{"formula": "I2 Se3 Sn2", "sg": "P3m1", "xc": "ML-r2SCAN+D4", "shear modulus [GPa]": 12.5}
{"formula": "Ni2FeOsO6", "sg": "P2/c", "xc": "ML-r2SCAN+U", "shear modulus [GPa]": 84}
{"formula": "Ge1 Ir1 Pt2", "sg": "Fm-3m", "xc": "ML-DFT-r2SCAN", "shear modulus [GPa]": 42.7}
{"formula": "Cr2 Mg2 S5", "sg": "C2/m", "xc": "ML-r2SCAN+rVV10", "shear modulus [GPa]": 46.9}
{"formula": "Al1 Ir3 Si4", "sg": "Pm-3m", "xc": "ML-DFT-r2SCAN", "shear modulus [GPa]": 52}
{"formula": "Cr1 Ti1 Zn4", "sg": "F-43m", "xc": "ML-DFT-r2SCAN", "shear modulus [GPa]": 76}
{"formula": "Cu2 Tl4 Y3", "sg": "C2/m", "xc": "ML-DFT-r2SCAN", "shear modulus [GPa]": 34.0}
{"formula": "Fe2CaP", "sg": "P3m1", "xc": "ML-DFT-r2SCAN", "shear modulus [GPa]": 38.4}
{"formula": "Cr2 In3 La7", "sg": "Cmmm", "xc": "ML-DFT-r2SCAN", "shear modulus [GPa]": 20.5}
{"formula": "Pt12 Rh3 Zn1", "sg": "P4/mmm", "xc": "ML-DFT-r2SCAN", "shear modulus [GPa]": 83}
{"formula": "KGeH3", "sg": "P21/m", "xc": "ML-DFT-r2SCAN", "shear modulus [GPa]": 7.6}
{"formula": "Hf8 N9 Nd6", "sg": "I-4", "xc": "ML-DFT-r2SCAN", "shear modulus [GPa]": 87}
{"formula": "Cu2CdSiSeS3", "sg": "Cm", "xc": "ML-DFT-r2SCAN", "shear modulus [GPa]": 29.4}
{"formula": "BaSc2Te4", "sg": "Cmcm", "xc": "ML-DFT-r2SCAN", "shear modulus [GPa]": 22.7}
{"formula": "Bi2 Si2 Zn1", "sg": "P21/c", "xc": "ML-r2SCAN+rVV10", "shear modulus [GPa]": 20.4}
{"formula": "CsRu2Sb2", "sg": "C2/m", "xc": "ML-DFT-r2SCAN", "shear modulus [GPa]": 18.5}